# Approximate values from a learned model for possibly hypothetical materials (not simulated directly)

ML-r2SCAN meta-GGA run on AuCaNi3Sr5 in #156 finished: largest principal value of ωp = 2.6 eV
ML-r2SCAN meta-GGA run on Ca6AlAg2 in Amm2 finished: largest principal value of ωp = 2.8 eV
ML-r2SCAN meta-GGA run on Al12As4Au4Ca2La7 in #156 finished: largest principal value of ωp = 2.4 eV
ML-r2SCAN meta-GGA run on Rh2Pt9Zn in P4/mmm finished: largest principal value of ωp = 5.1 eV
ML-r2SCAN meta-GGA run on CrK3Mn2P3 in #67 finished: largest principal value of ωp = 1.9 eV
ML-r2SCAN meta-GGA run on CsOs16Sb2Si14 in #139 finished: largest principal value of ωp = 4.1 eV
ML-r2SCAN meta-GGA run on HfInRh2 in #71 finished: largest principal value of ωp = 7.1 eV
ML-r2SCAN meta-GGA run on Ge2Sc5 in #15 finished: largest principal value of ωp = 1.6 eV